Surrogate-model predictions

Within estimated HSE, the Ti_Cd-Mn_i associate in zinc-blende CdTe (remark: shallow levels aren't counted) is found to have a (+2/+1) thermodynamic transition level above the valence band edge of 0.42 eV.
Within ML-estimated HSE, the La_Zn-Si_Se associate in zinc-blende ZnSe [F-43m] (remark: shallow levels aren't counted) is found to have a (0/-1) thermodynamic transition level above the valence band edge of 1.11 eV.
The Ag_Ga-C_As associate in zinc-blende GaAs was studied in ML-HSE (remark: shallow levels aren't counted), where its (-1/-2) thermodynamic transition level above the valence band edge equals 0.47 eV.
Within ML-predicted HSE, the In_Hf-Ta_Hf associate in monoclinic HfZrO4 [Pc] (ordered alloy structure) (remark: shallow levels aren't counted) is found to have a (-2/-4) thermodynamic transition level above the valence band edge of 5.23 eV.
The F_Si-S_C associate in zinc-blende SiC was studied in estimated HSE (remark: shallow levels aren't counted), where its (0/-1) thermodynamic transition level above the valence band edge equals 2.18 eV.
Within ML-predicted HSE, the Sc_Hf-Se_O associate in m-HfO2 (remark: shallow levels aren't counted) is found to have a (+7/+5) thermodynamic transition level above the valence band edge of 0.45 eV.
The Br_O-Ge_Zn associate in monoclinic InGaZnO4 [P2/m] (ordered alloy structure) was studied in ML-estimated HSE (remark: shallow levels aren't counted), where its (+3/+1) thermodynamic transition level above the valence band edge equals 2.85 eV.
Within surrogate HSE, the Ag_Al-Ga_Al associate in w-AlN (remark: shallow levels aren't counted) is found to have a (+1/0) thermodynamic transition level above the valence band edge of 0.39 eV.
Within estimated HSE, the Ag_Si-V_N associate in beta-Si3N4 (remark: shallow levels aren't counted) is found to have a (-2/-3) thermodynamic transition level above the valence band edge of 4.87 eV.
Al on Si's site next to Au on Si's site in diamond cubic Si [Fd-3m] was studied in ML-predicted HSE (remark: shallow levels aren't counted), where its (0/-1) thermodynamic transition level above the valence band edge equals 0.61 eV.
Within ML-predicted HSE, the Si_O-Te_O associate in theta-Al2O3 (remark: shallow levels aren't counted) is found to have a (0/-1) thermodynamic transition level above the valence band edge of 4.47 eV.
Within ML-estimated HSE, F on O's site next to Zr on La's site in rhombohedral LaAlO3 [R-3c] (remark: shallow levels aren't counted) is found to have a (+1/0) thermodynamic transition level above the valence band edge of 5.31 eV.
The Cu_Ti-N_O associate in antiferrodistortive SrTiO3 was studied in estimated HSE (remark: shallow levels aren't counted), where its (0/-3) thermodynamic transition level above the valence band edge equals 1.92 eV.
B on Si's site next to Li on Si's site in alpha-quartz SiO2 [P3221] was studied in ML-estimated HSE (remark: shallow levels aren't counted), where its (+1/0) thermodynamic transition level above the valence band edge equals 1.17 eV.
C on S's site next to Sn on Mo's site in 2H-MoS2 [P63/mmc] was studied in surrogate HSE (remark: shallow levels aren't counted), where its (0/-1) thermodynamic transition level above the valence band edge equals 0.23 eV.
Within ML-estimated HSE, the I_O-O_i associate in beta-Ga2O3 [C2/m] (remark: shallow levels aren't counted) is found to have a (+4/+3) thermodynamic transition level above the valence band edge of 0.28 eV.
Li on La's site next to O on La's site in hexagonal La2O3 [P-3m1] was studied in estimated HSE (remark: shallow levels aren't counted), where its (-5/-7) thermodynamic transition level above the valence band edge equals 4.53 eV.
Within ML-HSE, the S_Ge-Li_i associate in diamond-cubic Ge (remark: shallow levels aren't counted) is found to have a (+1/-1) thermodynamic transition level above the valence band edge of 0.73 eV.
C on O's site next to Na on Zr's site in monoclinic ZrO2 [P21/c] was studied in ML-HSE (remark: shallow levels aren't counted), where its (+5/+3) thermodynamic transition level above the valence band edge equals 1.11 eV.
Within ML-estimated HSE, the C_O-Cu_i associate in wurtzite BeO [P6_3mc] (remark: shallow levels aren't counted) is found to have a (+2/+1) thermodynamic transition level above the valence band edge of 2.17 eV.
Within surrogate HSE, a vacancy of N next to interstitial C in wurtzite GaN [P63mc] (remark: shallow levels aren't counted) is found to have a (+3/+2) thermodynamic transition level above the valence band edge of 0.48 eV.
Within surrogate HSE, the Hf_In-P_In associate in bixbyite In2O3 [Ia-3] (remark: shallow levels aren't counted) is found to have a (+3/+1) thermodynamic transition level above the valence band edge of 2.24 eV.
The Si_Sn-Ni_i associate in cassiterite (SnO2) was studied in surrogate HSE (remark: shallow levels aren't counted), where its (+1/0) thermodynamic transition level above the valence band edge equals 2.56 eV.
The Mg_Ti-Si_Ti associate in rutile TiO2 was studied in surrogate HSE (remark: shallow levels aren't counted), where its (0/-2) thermodynamic transition level above the valence band edge equals 0.56 eV.
The C_Ge-Na_Ge associate in rutile GeO2 [P4_2/mnm] was studied in ML-predicted HSE (remark: shallow levels aren't counted), where its (0/-1) thermodynamic transition level above the valence band edge equals 0.96 eV.
Within estimated HSE, F on O's site next to a vacancy of O in MgO [Fm-3m] (remark: shallow levels aren't counted) is found to have a (+3/+2) thermodynamic transition level above the valence band edge of 2.22 eV.
Within ML-HSE, the Be_W-Ni_i associate in 2H-WSe2 (remark: shallow levels aren't counted) is found to have a (0/-1) thermodynamic transition level above the valence band edge of 0.4 eV.
The Sc_Zn-Sr_Zn associate in cubic ZnS was studied in ML-predicted HSE (remark: shallow levels aren't counted), where its (0/-1) thermodynamic transition level above the valence band edge equals 3.18 eV.
Within surrogate HSE, the Ge_Zr-Be_i associate in zircon-type ZrSiO4 (remark: shallow levels aren't counted) is found to have a (+2/0) thermodynamic transition level above the valence band edge of 3.35 eV.
Al on B's site next to interstitial Mn in cubic BAs [F-43m] was studied in estimated HSE (remark: shallow levels aren't counted), where its (+1/0) thermodynamic transition level above the valence band edge equals 1.29 eV.
Mo on Zn's site next to interstitial Li in wurtzite ZnO [P63mc] was studied in ML-predicted HSE (remark: shallow levels aren't counted), where its (+4/+3) thermodynamic transition level above the valence band edge equals 0.48 eV.
The Li_In-S_P associate in cubic InP [F-43m] was studied in ML-HSE (remark: shallow levels aren't counted), where its (0/-1) thermodynamic transition level above the valence band edge equals 0.09 eV.